Estimates for ideal, clean interfaces

P21/c As2S3(010) on I-42d CdSnP2(110) / ML-r2SCAN+rVV10 / work of separation per unit area: 0.35 J/m²
Be(0001) deposited on HfGeO4(001) (scheelite type) / ML-r2SCAN+rVV10 (remark: this method failed a lab check: a work of adhesion's change between two substrates) / interface separation energy: 1.28 J/m²
Pm-3m TiRu(110) on Fm-3m HfC(100) / ML-r2SCAN+rVV10 / work of separation per unit area: 3.32 J/m²
Immm V3B4(001) on Pm-3m Ni3Si(110) / ML-r2SCAN+rVV10 / work of separation per unit area: 5.44 J/m²